Wherever a method is named below, the value is a machine-learned estimate of what it would give, not a calculation or measurement. Some random noise has been added.

The short answer is that the ML-predicted r2SCAN meta-GGA film-substrate work of separation (including relaxation, with the impurity remaining on the surface where it is more stable) for K(110) on FeB-structured TiSi(001) with H at 0.86 monolayer coverage trapped beneath the film (remark: not checked against measurements) is about 0.8 J m⁻².
In the case of the interface between Nb(110) and FeB-structured HfSi(210) containing Zr at a coverage of 1.07 ML (remark: this method has passed no lab check, and failed one on pairs that react), the impurity-modified work of separation from ML-predicted r2SCAN+rVV10 is about 3.16 J m⁻².
Checked the ML-predicted HSE06 hybrid DFT complex binding energy (neutral pair from neutral constituents, isolated defects minus complex) for the palladium–rhenium complex (Pd_Ge–Re_Ge) in diamond-cubic germanium (Fd-3m) and got 0.25 eV.
Applied to a layer of Pd(111) on a substrate of wurtzite-structured ZnO(10-10) with 4.0 Mn atoms per square nanometre sandwiched between them (remark: this method failed a lab check: a work of adhesion's change between two substrates), ML-predicted r2SCAN+rVV10 gives the relaxed work of adhesion as about 2.2 J m⁻².
The incremental interstitial binding energy for the Pd_i defect trapped by the vacancy-dopant cluster Ga4V in diamond cubic Si (Fd3̄m) (remark: all defects neutral), according to ML-predicted HSE06 hybrid DFT, is 2.6 eV.
Q: What is the ML-predicted HSE06 hybrid DFT E_bind for neutral defects (energy released on pairing) for a pair made of a Pt dopant on a Si site and a Zr interstitial defect in 4H-silicon carbide? A: 5.2 eV.
With ML-predicted HSE06 hybrid DFT, the association energy (energy released on pairing, with all species neutral) for an added Cl atom on top of the layer next to the Ni-on-W substitution in 1L WSe2 is 1.6 eV.
Modelling gold on a lattice site neighboring beryllium on a lattice site in Si-I with ML-predicted HSE06 hybrid DFT, one finds that the pair binding energy (energy cost of separating the pair) for neutral pair from neutral constituents is 0.80 eV.
For one Zr atom in an interstitial position bound to the vacancy-dopant cluster Sn2V in α-germanium, the trapping energy (energy released when the neutral cluster binds one more neutral interstitial) at the ML-predicted HSE06 hybrid DFT level of theory is 2.8 eV.
With exchange and correlation described by ML-predicted HSE06 hybrid DFT, the cumulative binding energy for a vacancy with two Ge and one Zn on neighbouring lattice sites in diamond cubic Si (Fd-3m) (remark: all defects neutral) is 2.8 eV.
Method: ML-predicted r2SCAN meta-GGA; property: relaxed separation work; structure: In(101)/orthorhombic perovskite-structured LaGaO3(120) with F at a dose of 1.4e15 cm^-2 between film and substrate (remark: not checked against measurements); value: 1.26 J m⁻².
